tetragonal Al₂ZnSiAu₁₂ [P4mm] / ML-DFT (r2SCAN) / modulus of rigidity (G) 20.5 GPa
Ga2Al2As2O9 [Pbam] / ML-DFT (r2SCAN) / E_form -2.22 eV per atom
WNi₄/silicon (001) stack / ML-r2SCAN with HSE06 band edges (remark: this method failed a lab check) / n-type Schottky barrier height 0.55 eV
(110) orthorhombic Ca₃CrO₆ surface [Cmc2₁] / ML-RPBE / ΔE_H (RPBE) -1.24 eV
cubic MnAu₃ [Pm3̄m] / ML-DFT-PBEsol / intrinsic resistivity at 300 K 10.2 uOhm cm
(010) orthorhombic Ta₁₃Mo₃ surface [Amm2] / ML-DFT (r2SCAN) / surface energy per unit area 2.71 J/m^2
(110) monoclinic zinc pyroarsenate surface [C2/c] / ML-DFT (r2SCAN) / surface energy per unit area 0.60 J/m^2
cubic Hf₂V₂C₃ [Fd3̄m] / ML-DFT (r2SCAN) / bulk modulus K 230 GPa
monoclinic Tl₂ZnF₈ [C2/m] / ML-DFT (r2SCAN) / conduction-band effective mass 0.42 m_0
(110) cubic MnFeCoSi surface [F4̄3m] / an ML model of the study of adsorption in HSE06 (starting from r2SCAN's structures) / hydrogen adsorption energy calculated with the HSE06 hybrid functional -1.06 eV
zirconium carbide (100)/bismuth selenide monolayer / ML-r2SCAN+rVV10 / unrelaxed work of adhesion 0.57 J/m^2
Si₀.₇₁Al₀.₂₉O₁.₂₅₉N₀.₃₉₇ glass / an ML model of a learned potential / mass density (ρ) 2.59 g/cm³
Fm-3m Pt(100) on Pnma Ca2Si(001) / ML-r2SCAN+rVV10 with HSE06 band edges (remark: this method failed a lab check) / n-type Schottky barrier height 0.61 eV
tetragonal ZrTi₇V₁₆CN₇ [I4mm] / ML-DFT (r2SCAN) / predicted band-gap energy 0.00 eV
hexagonal Mg₂Zr₆Zn₆Sn₄B [P6₃/mmc] / ML-DFT (r2SCAN) / bulk modulus K 100 GPa
cubic ReRu₃Si₄ [Im3̄m] / ML-DFT (r2SCAN) / intrinsic resistivity at 300 K 8.1 uOhm cm
YbAuIn2 [Cmcm] / ML-DFT (r2SCAN) / modulus of rigidity (G) 28.5 GPa
IrIn on amorphous HfSiO4 / ML-DFT (r2SCAN) (remark: a learned potential made the glass) / unrelaxed W_sep 0.44 J/m^2
rhombohedral Sr₂Ca₃SnSe₄S₃ [R3̄] / ML-hybrid DFT (HSE06) / electronic contribution to the dielectric constant 5.35
monoclinic TlCrF₄ [C2/c] / ML-hybrid DFT (HSE06) / electronic contribution to the dielectric constant 2.94
amorphous Ge31La10Te59 / an ML model of a learned potential / mass density (ρ) 5.48 g/cm³
orthorhombic TbAl₇Ga₂Fe₇ [Cmcm] / ML-DFT (r2SCAN) / bulk modulus K 120 GPa
monoclinic K₂CeSi₆O₁₅ [Cm] / ML-r2SCANh / static εr 6.6
hexagonal silicon nitride [P6₃/m], carbon dopant on a nitrogen site, at the chemical potential limit most favorable to the defect / ML-r2SCAN with HSE06 band edges (remark: further charges may be stable) / defect formation enthalpy with the Fermi energy at midgap 1.43 eV